- amorphous La49Al28Ba23 oxide: ML-r2SCAN (remark: a learned potential made the glass) low-frequency dielectric constant 18.6
- intermetallic NiFe3Ga2 (P6/mmm, hexagonal): ML-r2SCAN compression modulus 146 GPa
- Li2Ga2TiGeO8 (P2_12_12_1, orthorhombic), H in an interstitial position (H_i): an ML model of the study of a defect (r2SCAN, against HSE06's band edges, with one trapped carrier's self-interaction removed) (remark: further charges may be stable) E_form (mid-gap Fermi level, growth conditions favoring the defect) 0.21 eV
- lithium gold oxide (Li5AuO4) (C2/m, monoclinic): ML-HSE06 high-frequency dielectric constant 3.46
- Zr2Cu2TeWO8 (001) (I4_1/a, tetragonal): ML-r2SCAN surface energy 0.57 J/m^2
- amorphous Hf73B19Zr8 oxide: ML-r2SCAN with HSE06's shift (remark: a learned potential made the glass; this method failed a lab check) estimated optical band gap (Tauc) 5.48 eV
- HfGe/β-Ga2O3 (-201) Schottky junction: ML-r2SCAN interfacial energy -2.88 J/m^2
- La3MnNi2Sb6Ir2Rh (P4/nmm, tetragonal): ML-HSE06 estimated bandgap energy 0.00 eV
- CaCuAs (P63/mmc), S on As's site: ML-r2SCAN with HSE06 band edges (remark: further charges may be stable) ε(0/+1) − Ev 0.43 eV
- GeSiS4 (I-4, tetragonal), Al on the Si site (Al_Si): ML-r2SCAN with HSE06 band edges (remark: further charges may be stable) ε(-1/0) − Ev 0.89 eV
- In0.375Ga0.625As0.375Sb0.625–GaSb heterointerface on InAs(001): ML-HSE06 with spin–orbit coupling (remark: this method failed a lab check) valence band offset of In0.375Ga0.625As0.375Sb0.625 with respect to GaSb -0.14 eV
- amorphous In55Ga18Nb17Sn10 oxide: ML-r2SCAN+rVV10 (remark: a learned potential made the glass) density 6.23 g/cm^3